formula	space group	method	minimum lattice thermal conductivity [W/(m K)]
C14H10Br2Cu2Co4	P2_1/c	ML-r2SCAN+rVV10	0.88
Ag2P4O11	Cc	ML-r2SCAN	0.89